Values estimated by a neural network for known or invented materials.

According to ML-r2SCAN+rVV10 with HSE06 band edges, a missing Se atom in tungsten molybdenum selenide W7MoSe16 in P-6m2 (under the most favorable growth conditions for the defect) (remark: further charges may be stable) has a formation energy (EF = Eg/2) of 2.18 eV.

According to ML-r2SCAN with HSE06 band edges, a substitutional N impurity at the O site in Sr7HfB6O18 in R-3 (under the most favorable growth conditions for the defect) (remark: further charges may be stable) has a formation energy (EF = Eg/2) of 1.79 eV.